{"compound": "LaIrAl4Si2", "space_group": "No. 123", "method": "ML-r²SCAN", "interband imaginary permittivity ε″ at 2 eV": 23.3}
{"compound": "Ag2HgF", "space_group": "No. 160", "method": "ML-r²SCAN", "interband imaginary permittivity ε″ at 2 eV": 7.5}
{"compound": "Pt2AuBi", "space_group": "No. 11", "method": "ML-r²SCAN", "interband imaginary permittivity ε″ at 2 eV": 23.0}
{"compound": "La2YZn6CoPt5", "space_group": "No. 99", "method": "ML-r²SCAN", "interband imaginary permittivity ε″ at 2 eV": 17.1}
{"compound": "IrAu2Zn8", "space_group": "No. 71", "method": "ML-r²SCAN", "interband imaginary permittivity ε″ at 2 eV": 16.9}
{"compound": "SrAuSi", "space_group": "No. 194", "method": "ML-r²SCAN", "interband imaginary permittivity ε″ at 2 eV": 10.5}
{"compound": "Y4Hf9Ag15Pd", "space_group": "No. 156", "method": "ML-r²SCAN", "interband imaginary permittivity ε″ at 2 eV": 14.9}
{"compound": "Sr2Co6InSb", "space_group": "No. 12", "method": "ML-r²SCAN", "interband imaginary permittivity ε″ at 2 eV": 17.1}
{"compound": "Sc4AmSbS2", "space_group": "No. 10", "method": "ML-r2SCAN+rVV10", "interband imaginary permittivity ε″ at 2 eV": 11.7}
{"compound": "Ca7Pd3N2", "space_group": "No. 111", "method": "ML-r2SCAN+rVV10", "interband imaginary permittivity ε″ at 2 eV": 9.6}
{"compound": "ordered SrPd2As0.5Sb1.5", "space_group": "No. 115", "method": "ML-r²SCAN", "interband imaginary permittivity ε″ at 2 eV": 6.7}
{"compound": "Y2Pd6Ga3", "space_group": "No. 164", "method": "ML-r²SCAN", "interband imaginary permittivity ε″ at 2 eV": 14.1}
{"compound": "Y3Co2Ga3", "space_group": "No. 8", "method": "ML-r²SCAN", "interband imaginary permittivity ε″ at 2 eV": 18.3}
{"compound": "Na5Al12Cu8Ni2Pt3", "space_group": "No. 63", "method": "ML-r²SCAN", "interband imaginary permittivity ε″ at 2 eV": 11.9}
{"compound": "TbTl", "space_group": "No. 8", "method": "ML-r²SCAN", "interband imaginary permittivity ε″ at 2 eV": 20.2}
{"compound": "LaRh3Al3", "space_group": "No. 59", "method": "ML-r²SCAN", "interband imaginary permittivity ε″ at 2 eV": 17.6}
{"compound": "Zr5Ni2Ir", "space_group": "No. 140", "method": "ML-r²SCAN", "interband imaginary permittivity ε″ at 2 eV": 21.4}
{"compound": "Cu2AgPd2Ga2", "space_group": "No. 12", "method": "ML-r²SCAN", "interband imaginary permittivity ε″ at 2 eV": 10.4}
{"compound": "LaRu6Ge6", "space_group": "No. 191", "method": "ML-r²SCAN", "interband imaginary permittivity ε″ at 2 eV": 19.7}
{"compound": "YSc7Ga5Ag2Ru", "space_group": "Cmmm", "method": "ML-r²SCAN", "interband imaginary permittivity ε″ at 2 eV": 20.2}
{"compound": "La2AgSn6", "space_group": "No. 38", "method": "ML-r²SCAN", "interband imaginary permittivity ε″ at 2 eV": 20.7}
{"compound": "NiCu6Sn", "space_group": "No. 59", "method": "ML-r²SCAN", "interband imaginary permittivity ε″ at 2 eV": 13.6}
{"compound": "Ba6O5F", "space_group": "No. 12", "method": "ML-r2SCAN+rVV10", "interband imaginary permittivity ε″ at 2 eV": 0.149}
{"compound": "Pd8Pt2Al", "space_group": "C2/m", "method": "ML-r²SCAN", "interband imaginary permittivity ε″ at 2 eV": 19.2}
{"compound": "LaBaPt2", "space_group": "No. 147", "method": "ML-r²SCAN", "interband imaginary permittivity ε″ at 2 eV": 11.8}
{"compound": "Sr2RhGe2", "space_group": "No. 12", "method": "ML-r²SCAN", "interband imaginary permittivity ε″ at 2 eV": 13.1}
{"compound": "La2TeSn3", "space_group": "Fmmm", "method": "ML-r²SCAN", "interband imaginary permittivity ε″ at 2 eV": 15.5}
{"compound": "ScZn2GaGe", "space_group": "Imm2", "method": "ML-r²SCAN", "interband imaginary permittivity ε″ at 2 eV": 27.9}
{"compound": "Y2AgMg3", "space_group": "R-3m", "method": "ML-r²SCAN", "interband imaginary permittivity ε″ at 2 eV": 7.3}
{"compound": "Lu6Al2CO", "space_group": "No. 225", "method": "ML-r²SCAN", "interband imaginary permittivity ε″ at 2 eV": 26.0}
{"compound": "La12ScCr3", "space_group": "P4/mmm", "method": "ML-r²SCAN", "interband imaginary permittivity ε″ at 2 eV": 21.7}
{"compound": "Zr3Cu15Mo4Pd4", "space_group": "No. 99", "method": "ML-r²SCAN", "interband imaginary permittivity ε″ at 2 eV": 23.8}